Surrogate-model predictions

compound; symmetry; system; functional; remark; result
gallium nitride; -; O-for-N substitution paired with an As-for-Ga substitution; ML-estimated hybrid DFT (HSE06); shallow levels aren't counted; transition level (3+/+) above E_v 1.29 eV
alpha-quartz silica; P3221; P-for-Si substitution paired with a Cd-for-Si substitution; estimated hybrid DFT (HSE06); shallow levels aren't counted; donor level (+/0) above E_v 0.88 eV
silicon; -; substitutional Ga impurity paired with a substitutional Al impurity; ML-hybrid DFT (HSE06); shallow levels aren't counted; acceptor level (0/-) above E_v 0.41 eV
germanium; -; Li interstitial paired with a substitutional Cl impurity; ML-estimated hybrid DFT (HSE06); shallow levels aren't counted; donor level (+/0) above E_v 0.39 eV